Values estimated by a neural network for possibly hypothetical materials (not calculations)

## K4Pu3ZrS8 (R-3m)
ML-r2SCAN+rVV10 results
speed of sound (longitudinal): 4.18 km s⁻¹

## Ho3YO6 (R-3), at 300 K
ML-r²SCAN results
cutoff frequency for 90% of the phonon heat transport: 116 1/cm